Surrogate-model predictions

silica (100) (I-42d) on cubic magnesium ditelluride (110)
functional: ML-r2SCAN+rVV10
ideal work of separation: 2.1 J m-2